NaIn5I6 in P-1, #2 by ML-r²SCAN+rVV10 → cohesive energy E_c 2.5 eV per atom
V5Y8 in R-3m, #166 by ML-r2SCAN → cohesive energy E_c 4.3 eV per atom
CaNbIr2Sb2 in Pmn21, #31 by ML-r2SCAN → cohesive energy E_c 5.4 eV per atom
Sn3Bi3Sb2As4 in R-3 by ML-r²SCAN+rVV10 → cohesive energy E_c 3.0 eV per atom
Ca2Mn2P2N in C2/m, #12 by ML-r2SCAN → cohesive energy E_c 4.3 eV per atom
RhPd4In5 in P4/mmm, #123 by ML-r2SCAN → cohesive energy E_c 3.9 eV per atom
Ba2OTe in Pmn21 by ML-r²SCAN+rVV10 → cohesive energy E_c 4.9 eV per atom
Ba4OCl6 in P63mc, #186 by ML-r2SCAN → cohesive energy E_c 4.7 eV per atom